A fitted model's guesses (not simulated directly).

film of trigonal SiO2(10-10) on AlSb(110)
functional: ML-r²SCAN+rVV10
remark: this method failed a lab check
work of separation: 1.90 J/m²

Fm-3m Ir2P(110) on P4/nmm Bi2OS2(001)
functional: ML-r²SCAN+rVV10
remark: this method failed a lab check
work of separation: 1.58 J/m²

film of AgAlS2(101) on VN(100)
functional: ML-r²SCAN+rVV10
remark: this method failed a lab check
work of separation: 0.99 J/m²

film of cubic CdS(100) on Ba2HfS4(110)
functional: ML-r²SCAN+rVV10
remark: this method failed a lab check
work of separation: 0.78 J/m²